ML-r2SCAN+rVV10 with HSE06 band edges gives Mg3Sb2(0001) (P-3m1) grown on SrSiO3(11-1) (C2/c) a valence offset (film less substrate) of 5.1 eV.

ML-DFT-r2SCAN predicts that LuRu4As2 in P42/mnm has a shear modulus of 70 GPa.

ML-r2SCAN, quasi-harmonic to first order predicts that tetragonal CaTaN2 in I41/amd, tetragonal has a mean linear thermal expansion at 300 K by r2SCAN of 10 10⁻⁶/K.

ML-DFT-HSE06 predicts that N on S's site in Cs2Ni3S4 in P63/mmc (remark: further charges may be stable) has a transition level above valence band (0/-1) of 1.4 eV.

ML-DFT-HSE06 predicts that As on Se's site in CsTeSe3 in P21/c (remark: further charges may be stable) has a transition level above valence band (0/-1) of 0.3 eV.

ML-DFT-r2SCAN predicts that rhombohedral Ag3Au2In in R32, rhombohedral has a resistivity at 300 K of 7 μΩ cm.

ML-DFT-r2SCAN predicts that Zn2As2O7 in F-43m (remark: without LO-TO splitting) has a highest zone-center phonon frequency of 906 cm⁻¹.

ML-DFT-r2SCAN predicts that Na2Ba6Pd in Fm-3m has an estimated band gap of 0.0 eV.

ML-DD-RSH-CAM predicts that a lead self-interstitial in monoclinic PbBi2Te4 in C2/c, monoclinic (remark: further charges may be stable) has a transition level above valence band (+1/0) of 0.8 eV.

ML-r2SCAN+rVV10 with HSE06 band edges predicts that Mg3P2(110) (Ia-3) grown on SrMg2Sb2(0001) (P-3m1) has a valence offset (film less substrate) of -1.0 eV.

ML-DFT-r2SCAN predicts that AgPtRhO4 in Pm has an electronic permittivity by r2SCAN of 9.

ML-DFT-r2SCAN gives TaCo2Rh in P4/mmm an estimated band gap of 0.0 eV.

ML-r2SCAN+rVV10 predicts that rhombohedral PuHCl2 in R3m, rhombohedral (remark: without LO-TO splitting) has a highest zone-center phonon frequency of 1021 cm⁻¹.

ML-r2SCAN+rVV10 with HSE06 band edges predicts that manganese replacing aluminum in tetragonal Ga5Al3As8 in P-4, tetragonal (remark: further charges may be stable) has a transition level above valence band (0/-1) of 0.4 eV.

ML-DFT-r2SCAN predicts that LiCoZn2 in I4/mmm has a formation energy of 0.0 eV per atom.

ML-r2SCAN+rVV10 with HSE06 band edges predicts that Fd-3m MgAl2O4(110) on I-42d CuGaSe2(110) has a valence offset (film less substrate) of -3.5 eV.

ML-DFT-r2SCAN gives Ba6Gd2Te3O18 in I4/mmm a hole mass of 3.2 m_e.

ML-DFT-r2SCAN predicts that a (0 0 1) slab of tetragonal TiNb14V in P4/mmm, tetragonal has a work function of 3.7 eV.

ML-r2SCAN+rVV10 predicts that monolayer SnO in contact with TiC(100) has a unrelaxed work of separation of 0.8 J/m².

ML-r2SCAN+rVV10 with HSE06 band edges predicts that an Al(100) (Fm-3m)/Al4C3(0001) (R-3m) Schottky contact (remark: this method failed a lab check) has an electron barrier of 0.9 eV.

ML-DFT-r2SCAN gives Sc2In2Ta2N3 in P-3m1 a shear modulus of 89 GPa.

ML-r2SCAN+rVV10 predicts that amorphous In70Ga18Ge12 oxide (remark: a learned potential made the glass) has a Young's modulus of 105 GPa.

ML-r2SCAN+U gives rhombohedral CoSn(BO3)2 in R-3, rhombohedral a formation energy of -2.2 eV per atom.

ML-r2SCAN+rVV10 gives bilayer SnC4N2H8O4 (remark: this method failed a lab check) a work of separation of 0.38 J/m².